Machine-learning estimates for materials that may not exist (not first-principles results)

With ML-r²SCAN, we obtain for a-SiO2/(V,Ge)Ox/a-HfO2 (V:Ge = 75:25 in the interlayer) (remark: a learned potential made the glass; this method failed a lab check; the HfO2 is largely crystalline) a shift in threshold voltage of -0.189 V.
Calculations on a-SiO2/(Na,Gd)Ox/a-HfO2 (Na:Gd = 50:50 in the interlayer) with ML-r²SCAN (remark: a learned potential made the glass; this method failed a lab check; the HfO2 is largely crystalline) yield a shift in threshold voltage of -1.102 V.
With ML-r²SCAN, we obtain for a-SiO2/(Gd,La)Ox/a-HfO2 (Gd:La = 50:50 in the interlayer) (remark: a learned potential made the glass; this method failed a lab check; the HfO2 is largely crystalline) a shift in threshold voltage of -0.561 V.
With ML-r²SCAN, we obtain for a-SiO2/(Dy,C)Ox/a-HfO2 (Dy:C = 75:25 in the interlayer) (remark: a learned potential made the glass; this method failed a lab check; the HfO2 is largely crystalline) a shift in threshold voltage of -0.379 V.
Calculations on a-SiO2/(Na,V)Ox/a-HfO2 (Na:V = 75:25 in the interlayer) with ML-r²SCAN (remark: a learned potential made the glass; this method failed a lab check; the HfO2 is largely crystalline) yield a shift in threshold voltage of -1.340 V.
With ML-r²SCAN, we obtain for a-SiO2/(Rb,Y)Ox/a-HfO2 (Rb:Y = 75:25 in the interlayer) (remark: a learned potential made the glass; this method failed a lab check; the HfO2 is largely crystalline) a shift in threshold voltage of -1.736 V.
Calculations on a-SiO2/(Dy,In)Ox/a-HfO2 (Dy:In = 50:50 in the interlayer) with ML-r²SCAN (remark: a learned potential made the glass; this method failed a lab check; the HfO2 is largely crystalline) yield a shift in threshold voltage of -0.249 V.
Calculations on a-SiO2/(Sr,Zr)Ox/a-HfO2 (Sr:Zr = 75:25 in the interlayer) with ML-r²SCAN (remark: a learned potential made the glass; this method failed a lab check; the HfO2 is largely crystalline) yield a shift in threshold voltage of -0.946 V.
With ML-r²SCAN, we obtain for amorphous SiO2/HfO2 with an oxide layer of 50% Ti and 50% Sc (remark: a learned potential made the glass; this method failed a lab check; the HfO2 is largely crystalline) a shift in threshold voltage of -0.069 V.
Calculations on amorphous SiO2/HfO2 with an oxide layer of 75% Lu and 25% Pm with ML-r²SCAN (remark: a learned potential made the glass; this method failed a lab check; the HfO2 is largely crystalline) yield a shift in threshold voltage of -0.315 V.
With ML-r²SCAN, we obtain for a-SiO2/(Ga,Sn)Ox/a-HfO2 (Ga:Sn = 50:50 in the interlayer) (remark: a learned potential made the glass; this method failed a lab check; the HfO2 is largely crystalline) a shift in threshold voltage of 0.045 V.
Calculations on a-SiO2/(Li,Rb)Ox/a-HfO2 (Li:Rb = 50:50 in the interlayer) with ML-r²SCAN (remark: a learned potential made the glass; this method failed a lab check; the HfO2 is largely crystalline) yield a shift in threshold voltage of -1.609 V.